Q: What does ML-r2SCAN+U give for KMnO2 (potassium manganese oxide) (C2/m)?
A: The G-modulus is 41.3 GPa.

Task: estimate the ML-HSE result for Li2CuAg6O9 (Pmn21).
Answer: estimated VBM–CBM gap 0.00 eV